Estimates, from a fitted model

# ML-estimated thermal conductivity [W/(m K)]
Mg3In10Si3As8P8 is 3.41
Ca2.98Fe0.02Al2Si3O12H0.28 is 6.1
Ru4Sb12Yb is 1.96
O4SnZr is 11.7
Al0.2Ti0.8C0.95 is 30.3
Ta0.34Nb0.66Se2 (P63/mmc) is 4.06
chromium thiochloride is 6.5
BCa3Sb3 is 1.91
Cs2I6Os is 0.52
CaF3Na is 3.66
BeBiLi is 8.4
NbPtSb is 5.4
GdRb9Te6 is 0.79
H2O14Rb6SrW3 is 0.82
Cs5Cr21O23 (P63/m) is 3.09
Nd4Se3 is 6.0
DyRuO4 is 3.83
Ag3As7Ge (P21/m) is 1.01
Ca4ErIn3O10 is 2.18
Sm2Hf2O7 is 1.96
Ga2GeS4 is 1.94
BiCdO is 5.5
LaMg3P3 (R-3) is 3.43
O7Pd2Sr3 (Ccce) is 2.47